Calculated results with some random noise added

At the approximate hybrid DFT (HSE06) level, Ga on Al's site next to a vacancy of Al in α-Al2O3 (R-3c) (remark: Ga_Al–v_Al can rearrange into a lower defect; v_Al can rearrange into a lower defect) shows a binding energy (positive if they attract) (between neutral defects) of 0.33 eV.
At the approximate hybrid DFT (HSE06) level, Cl on O's site next to Sc on Zr's site in monoclinic ZrO2 (P21/c) shows a transition level above valence band (+2/0) of 0.91 eV.
At the approximate hybrid DFT (HSE06) level, P replacing Si next to a H interstitial ($\mathrm{P_{Si}}$–$\mathrm{H_{i}}$) in beta-silicon nitride (remark: some electrons of P_Si–H_i(-4) may be the host's own; P_Si–H_i(-4) may not be converged) shows a transition level below conduction band (-2/-4) of 0.73 eV.
According to approximate hybrid DFT (HSE06), Be replacing Ga next to F replacing O (BeGa–FO) in beta-gallium oxide (C2/m) has a binding energy (positive if they attract) (between neutral defects) of 3.8 eV.
According to approximate hybrid DFT (HSE06), C replacing O next to C replacing O (CO–CO) in monoclinic HZO (HfZrO$_4$) (Pc) (ordered alloy structure) (remark: the host may rearrange around C_O–C_O(+6); C_O–C_O(+6) may not be converged; a level of C_O–C_O may be missing) has a transition level above valence band (+6/+4) of 2.2 eV.
According to approximate hybrid DFT (HSE06), O on N's site next to a vacancy of B in BN (F-43m) has a binding energy (positive if they attract) (O_N(+1) + v_B(0) → O_N–v_B(+1)) of 1.41 eV.
According to approximate hybrid DFT (HSE06), a substitutional As impurity next to a substitutional C impurity (AsSi–CSi) in silicon (Si) has a binding energy (positive if they attract) (As_Si(+1) + C_Si(0) → As_Si–C_Si(+1)) of -0.37 eV.
According to approximate hybrid DFT (HSE06), an O-site vacancy next to a H interstitial ($\mathrm{V_{O}}$–$\mathrm{H_{i}}$) in zinc oxide (ZnO) (remark: the atom fills the vacancy) has a binding energy (positive if they attract) (v_O(0) + H_i(+1) → v_O–H_i(+1)) of 1.03 eV.